Surrogate-model predictions for materials that may not exist (not calculations)

formula	method	remark	electron Schottky barrier [eV]
monolayer BiOCl on Rh(100)	ML-r2SCAN+rVV10 with HSE06 band edges	this method failed a lab check	-0.2
monolayer BiOI contacted by Os(0001)	ML-r2SCAN+rVV10 with HSE06 band edges	this method failed a lab check	-0.5
monolayer SnSe2 contacted by Zr(0001)	ML-r2SCAN+rVV10 with HSE06 band edges	this method failed a lab check	0.6
monolayer antimonene contacted by Co(10-10)	ML-r2SCAN+rVV10 with HSE06 band edges	this method failed a lab check	0.9
monolayer arsenene contacted by Ni(111)	ML-r2SCAN+rVV10 with HSE06 band edges	this method failed a lab check	0.9
monolayer MoSi2N4 on Ag(111)	ML-r2SCAN+rVV10 with HSE06 band edges	this method failed a lab check	0.1
monolayer ZrS2 contacted by Bi(01-12)	ML-r2SCAN+rVV10 with HSE06 band edges	this method failed a lab check	0.3
monolayer Bi2Se3 on NbN(100)	ML-r2SCAN+rVV10 with HSE06 band edges	this method failed a lab check	-0.9
monolayer HfS2 contacted by Pb(100)	ML-r2SCAN+rVV10 with HSE06 band edges	this method failed a lab check	0.3
monolayer GaTe contacted by Fe(110)	ML-r2SCAN+rVV10 with HSE06 band edges	this method failed a lab check	0.6
monolayer BiOI on NiSi2(111)	ML-r2SCAN+rVV10 with HSE06 band edges	this method failed a lab check	-0.2
monolayer Bi2Se3 on Ga(010)	ML-r2SCAN+rVV10 with HSE06 band edges	this method failed a lab check	-0.8
monolayer PdS2 contacted by NiSi2(111)	ML-r2SCAN+rVV10 with HSE06 band edges	this method failed a lab check	0.7
monolayer SnS2 on Ni(100)	ML-r2SCAN+rVV10 with HSE06 band edges	this method failed a lab check	0.7
monolayer GeS contacted by TiN(100)	ML-r2SCAN+rVV10 with HSE06 band edges	this method failed a lab check	0.3
monolayer BiOI on VN(100)	ML-r2SCAN+rVV10 with HSE06 band edges	this method failed a lab check	-0.5
monolayer SnSe2 on Cr(110)	ML-r2SCAN+rVV10 with HSE06 band edges	this method failed a lab check	0.5
monolayer arsenene contacted by Pb(111)	ML-r2SCAN+rVV10 with HSE06 band edges	this method failed a lab check	0.6
monolayer GaSe contacted by VTe2	ML-r2SCAN+rVV10 with HSE06 band edges	this method failed a lab check	1.4
monolayer MoSSe (S side down) on PtTe	ML-r2SCAN+rVV10 with HSE06 band edges	this method failed a lab check	0.6
monolayer SnO on NiSi2(111)	ML-r2SCAN+rVV10 with HSE06 band edges	this method failed a lab check	1.7
monolayer α-In2Se3 (tetrahedral In down) contacted by Hf(0001)	ML-r2SCAN+rVV10 with HSE06 band edges	this method failed a lab check	0.6
monolayer GeSe contacted by Y(10-10)	ML-r2SCAN+rVV10 with HSE06 band edges	this method failed a lab check	1.0
monolayer h-BN on Ta2Se	ML-r2SCAN+rVV10 with HSE06 band edges	this method failed a lab check	2.6